Machine-learning estimates for real and hypothetical materials:

Ba₅SnTe₆ (C2/m), Sb substituting for Sn (SbSn) | ML-DFT-HSE06 (remark: further charges may be stable) | transition level above valence band (+1/0): 1.6 eV